Output of a DFT surrogate for possibly hypothetical materials (not simulated directly).

| compound | symmetry | method | result |
|---|---|---|---|
| NbAsO4 | Pna21 | ML-DFT-r2SCAN | m*<sub>h</sub>,∥c 4.6 m₀ |
| orthorhombic PtCo<sub>15</sub>CrZn<sub>5</sub>Zr<sub>14</sub> | Immm | ML-DFT-r2SCAN | largest principal plasma frequency 2.56 eV |
| tetragonal InMnAs | P4/nmm | ML-DFT-r2SCAN | abs(P(E<sub>F</sub>)) 0.5 % |
| tetragonal PbCr<sub>2</sub>VN | P4/mmm | ML-DFT-r2SCAN | resistivity scaling figure of merit ρλ for the best axis 19.7 ×10⁻¹⁶ Ω m² |